Machine-learning estimates, not calculations

HfZrO4, interstitial N carrying total charge -1, ordered ferroelectric by ML-r2SCAN → diffusion barrier 1.07 eV